| formula | space group | functional | remark | result |
|---|---|---|---|---|
| BiAuHfTe4 | Pnma, no. 62 | ML-r2SCAN+rVV10 | - | average volume per atom 31 Å3/atom |
| Ca2In7Te4As2P3 | P63/mmc, no. 194 | ML-r2SCAN+rVV10 | - | cohesive energy per atom with spin-orbit coupling (SOC) 3.3 eV per atom |
| FeScGaO4 | Imma | ML-r2SCAN+U | - | E(VB) − E(VB−1) in the spin channel of the valence-band maximum 0.07 eV |
| Ni2Pt5Ga | Pbam, no. 55 | ML-DFT (r2SCAN) | - | CIE L* 85 |
| NbMo2Te2Se4 | P3m1, no. 156 | ML-r2SCAN+rVV10 | - | J_s 0.05 T |
| amorphous 61.1HfO2·17.2Al2O3·10.2Y2O3·11.5SrO | - | ML-r2SCAN+rVV10 | a learned potential made the glass | mean cation coordination number 5.9 |
| RbLiSO4 | Pnma, no. 62 | ML-r2SCAN shifted to the HSE06 gap | - | 589 nm absorption coefficient due to k-conserving transitions 0 per μm |
| K3NaNp2Te6 | C2/m | ML-r2SCAN+rVV10 shifted to the HSE06 gap | - | direct absorption onset at α = 1 μm⁻¹ 1.6 eV |
| K2YbMnAs2 | P-4m2, no. 115 | ML-r2SCAN+rVV10 shifted to the HSE06 gap | - | n_c(589 nm) 2.8 |
| MgIn4Zn2Al | R-3m, no. 166 | ML-DFT (r2SCAN) | - | v_m 1.7 km s⁻¹ |
| Na2UO2Br4 | P21/c | ML-r2SCAN + spin-orbit coupling | - | valence-band spin-splitting constant 0.000 eV Å |
| Cu2MgGeTe2S2 | C2, no. 5 | ML-DFT (r2SCAN) | - | largest squared electromechanical coupling coefficient for thickness vibration 0.2 % |